These calculated values have been blurred a little, so none is exact.

The predicted complex binding energy for neutral defects (> 0 is attractive) for an yttrium–hafnium defect pair (YAl–HfAl) in alpha-Al2O3 (No. 167), using approximate HSE06, is about 0.5 eV.
The approximate HSE06 value of the complex binding energy for neutral defects (> 0 is attractive) for a zinc–aluminum defect pair (ZnSn–AlSn) in rutile SnO2 (No. 136) (remark: the host may rearrange around Al_Sn–Zn_Sn(0)) is about 1.64 eV.
For the barrier height Φ_Bn of the PrH2(111) [Fm-3m]/AgCl(111) [Fm-3m] interface (remark: this method failed a lab check: a barrier's change between two metals on one substrate; 4f levels left out), approximate r2SCAN+rVV10 with HSE06 band edges yields -0.11 eV.
The value we adopt for the approximate r2SCAN+rVV10 work of separation of Re(0001)/N-terminated ε-Fe2N-type Ta2N(0001) is about 3.1 J/m^2.
If you need the free energy change per solute atom on segregation from the bulk to grain boundaries for Te dissolved in Au at 700 K, approximate r2SCAN gives about -0.28 eV.
Method: approximate r2SCAN; property: unrelaxed work of separation; structure: the largely disordered RuZr/amorphous Al2O3 interface, interfacial oxygen 2 nm⁻² (remark: a learned potential made the glass); value: 3.91 J/m^2.
The approximate HSE06 functional places the complex binding energy for p-type limit, E_F = E_v (> 0 is attractive) for a sulfur–aluminum defect pair (SO–AlSi) in α-quartz SiO2 (No. 154) (remark: Al_Si–S_O(+3) may not be converged; S_O(+2) may not be converged; the host may rearrange around S_O(+2)) at 4.24 eV.
The approximate r2SCAN+rVV10 with HSE06 band edges result for the electron barrier from InN into BaZnOS of BaZnOS(010) [Cmcm] deposited on InN(11-20) [P6_3mc] is 2.0 eV.
If approximate r2SCAN+rVV10 with HSE06 band edges is used for AlGaN2(010) [Pmc2_1] [wurtzite (10-10)] deposited on CuGaO2(11-20) [R-3m], the resulting electron barrier from CuGaO2 into AlGaN2 is 1.47 eV.
System: silicon-vacancy-assisted migration of silicon-site gallium in Si (neutral charge state, unpaired electrons: 1); functional: approximate HSE06; E_m (3D): about 1.30 eV.
For CaAgAs(10-10) [P-62m] deposited on CdS(0001)A [P6_3mc], the approximate r2SCAN+rVV10 with HSE06 band edges electron barrier from CdS into CaAgAs is -0.7 eV.
If approximate HSE06+SOC is used for the InP0.5625As0.4375/InAs heterojunction on InAs(001), the resulting electron barrier from InAs0.4375P0.5625 into InAs is -0.51 eV.
The approximate HSE06 prediction for the E_seg (relative to bulk In0.5Ga0.5As) of silicon incorporated on aluminum, gallium or indium sites at the interface between In0.5Al0.5As and the In0.5Ga0.5As(001) substrate (1.44×10¹⁴ per cm²) is 0.04 eV.
For the complex binding energy for neutral defects (> 0 is attractive) for a tin–silicon defect pair (SnGa–SiGa) in gallium nitride GaN, the approximate HSE06 value is -0.72 eV.
With exchange and correlation described by approximate r2SCAN, the upper bound on the 3D migration barrier for oxygen-vacancy-assisted migration of oxygen-site sulfur in corundum Al2O3 (neutral charge state) (remark: At the highest saddle the closed shell isn't the lowest electronic state) is about 5.10 eV.
System: Ta migration by the vacancy mechanism in Mo (Im-3m, bcc, on Mo's site, paired with a vacancy of Mo); functional: approximate r2SCAN; formation energy of a vacancy: 3.31 eV.
Question: For migration of the chlorine interstitial in tetragonal SrTiO3 (1+ charge state), what is the E_m (3D) in approximate HSE06? Answer: about 1.09 eV.
At the approximate r2SCAN level, the minimum energy found with respect to the nearest pair for charge +1 and defect–defect distance 4.4 Å for a tin–sulfur defect pair (SnGa–SO) in beta-Ga2O3 is -0.1 eV.
